ML estimates (not first-principles results).

1. Br₈H₂RbRe in C2/m, No. 12: ML-HSE06 predicted energy band gap 0.32 eV
2. Ti(0001) [P6₃/mmc]/RaS(100) [Fm3̄m] interface: ML-r²SCAN+rVV10 (remark: this method failed a lab check) work of interfacial separation 1.25 J m⁻²
3. LiGa3O5 in Pna21: ML-HSE06 electronic part of the relative permittivity (εel) 3.31
4. LaNdSc6S12 in P21: ML-r²SCAN+rVV10 isotopically pure average lattice thermal conductivity at 300 K (r2SCAN, BTE) 1.68 W/m·K
5. YSc3Se6 in P21/m, Mg on Sc's site: ML-r²SCAN with HSE06 band edges (remark: further charges may be stable) (−/0) charge transition level above the VBM 0.00 eV
6. SrCu6Ge2S8 in Pbcm, Cu vacancy: ML-r²SCAN with HSE06 band edges (remark: further charges may be stable) (−/0) charge transition level above the VBM 0.06 eV
7. BaSe(100) [Fm3̄m]/Ca₂Si(100) [Pnma] heterointerface: ML-r²SCAN+rVV10 with HSE06 band edges valence band step from Ca₂Si to BaSe -2.43 eV
8. AlBiO₈P₂ in P2₁, No. 4: ML-r²SCAN predicted energy band gap 4.84 eV
9. Ta2Sb2S7 in Imm2: ML-r²SCAN+rVV10 bulk modulus B 34.0 GPa
10. O₇SSe₈Zr₈ in P6₃/mmc, No. 194: ML-r²SCANh (remark: without LO-TO splitting) maximum zone-center phonon frequency (no LO-TO splitting) 638 cm⁻¹
11. Ca₃Se₄Sn₄Sr₂Te₆ in P1̄, No. 2, Sn vacancy defect, in the growth that favours it most: ML-r²SCAN+rVV10 with HSE06 band edges (remark: further charges may be stable) formation energy with the Fermi level at midgap 0.45 eV
12. Fe₂O₁₈Se₆Sr₃ in R3̄c, No. 167: ML-r²SCAN+U and HSE06 static k value 9.2
13. Mg₇Sb₂Sn₂ in R3̄m, No. 166: ML-HSEsol static k value 23.4
14. Gd₂MgO₄ in P2₁2₁2, No. 18: ML-r²SCAN static k value 18.1
15. C₂MgN₂TiZr₂ in R3̄m, No. 166: ML-r²SCAN, quasi-harmonic to first order r2SCAN-calculated average linear thermal expansivity at T = 300 K 8.5 ppm/°C
16. bilayer LaHBr2: ML-r²SCAN+rVV10 (remark: this method failed a lab check) interlayer separation energy 0.212 J m⁻²
17. BaF₇Ta in Pa3̄, No. 205, S at the F position, in the growth that favours it most: ML-r²SCAN with HSE06 band edges (remark: further charges may be stable) formation energy with the Fermi level at midgap 2.51 eV
18. Pt₃Ge₂(001) [Pnma] deposited on CaSnO₃(010) [Pnma]: ML-r²SCAN+rVV10 with HSE06 band edges (remark: this method failed a lab check) Schottky barrier to the conduction band 1.28 eV
19. BeCd₃H₁₂K₄ in Fmm2, No. 42: ML-HSE06 predicted energy band gap 3.91 eV
20. Ga₄ScTi₅ in P4/mmm, No. 123: ML-r²SCAN bulk modulus B 111 GPa
21. I4/mmm Gd2BiO2(001) on P63/mmc Tc(10-10): ML-r²SCAN+rVV10 (remark: this method failed a lab check) work of interfacial separation 3.13 J m⁻²
22. Ag₂NpSe₃ in C2/m, No. 12: ML-r²SCAN+rVV10 G-modulus 15.2 GPa
23. glassy Ge₁₄Se₆₃S₂₃: ML-r²SCAN (remark: a learned potential made the glass) static dielectric constant 6.84
24. RuO₂(110)–Fe(110) interface: ML-r²SCAN+rVV10 (remark: this method failed a lab check) work of separation (WoS) 3.33 J m⁻²